Machine-learning estimates, not calculations

ML-r2SCAN+rVV10 run on TaSi2(10-10) [P6_422]/LaRh2(110) [Fd-3m] interface finished: W_sep = 4.37 J/m2
ML-r2SCAN+rVV10 run on CoB(210) [Pnma]/Ru(10-10) [P6_3/mmc] interface finished: W_sep = 4.66 J/m2
ML-r2SCAN+rVV10 run on TbZn(100) [Pm-3m]/Zr(0001) [P6_3/mmc] interface finished: W_sep = 3.05 J/m2
ML-r2SCAN+rVV10 run on MnPt(001) [P4/mmm]/KCl(100) [Fm-3m] interface (remark: this method failed a lab check: work of separation) finished: W_sep = 0.5 J/m2
ML-r2SCAN+rVV10 run on Os(10-11) [P6_3/mmc]/Ti2O(01-11) [P-3m1] interface finished: W_sep = 5.2 J/m2
ML-r2SCAN+rVV10 run on R3c BiAlO3(11-20) on P42/mnm CoF2(100) finished: W_sep = 1.87 J/m2
ML-r2SCAN+rVV10 run on Pt2Si3(0001) [P6_3/mmc]/YOF(01-12) [R-3m] interface (remark: this method failed a lab check: work of separation) finished: W_sep = 1.74 J/m2
ML-r2SCAN+rVV10 run on Cmcm ScSi(001) on F-43m GaAs(100) (remark: this method failed a lab check: work of separation) finished: W_sep = 1.48 J/m2